ML estimates for known or invented materials (not calculations).

Formula; Symmetry; Method; Birefringence at 589 nm
Cr1 O8 P2 Sr1; #147; ML-r2SCAN+U shifted to the HSE06 gap; 0.40
As1 K2 Te3; #14; ML-r2SCAN+rVV10 shifted to the HSE06 gap; 0.96
Ca1 Sb2 Sr2; #72; ML-r2SCAN+rVV10 shifted to the HSE06 gap; 0.30
Cu1 F6 Ga1 Rb1; #5; ML-r2SCAN shifted to the HSE06 gap; 0.031
Ga2WPuO8; Cmmm; ML-r2SCAN shifted to the HSE06 gap; 0.233
CaScPuS6; P-31c; ML-r2SCAN shifted to the HSE06 gap; 0.49
Ca1 Na2 Sn2 Sr2; #166; ML-r2SCAN shifted to the HSE06 gap; 0.47
As1 Li1 O4 Rb2; #11; ML-r2SCAN shifted to the HSE06 gap; 0.0096
Ru4H3AlC12O12; #8; ML-r2SCAN+rVV10 shifted to the HSE06 gap; 0.125
Na3 O6 Rb1 Ti1 Zr1; #2; ML-r2SCAN shifted to the HSE06 gap; 0.082
Ca7 H4 O24 P6; #2; ML-r2SCAN shifted to the HSE06 gap; 0.0225
CeZrN3H; P3m1; ML-r2SCAN shifted to the HSE06 gap; 0.30
NaPbScCl6; P-31c; ML-r2SCAN shifted to the HSE06 gap + SOC; 0.0129
Cd3 Li10 S20 Sn5 Zn2; #20; ML-r2SCAN shifted to the HSE06 gap + SOC; 0.026
B2 Cl8 Ga1 Tl1; #148; ML-r2SCAN+rVV10 shifted to the HSE06 gap; 0.0083
As2 Ba1 F22 Xe5; #69; ML-r2SCAN shifted to the HSE06 gap; 0.196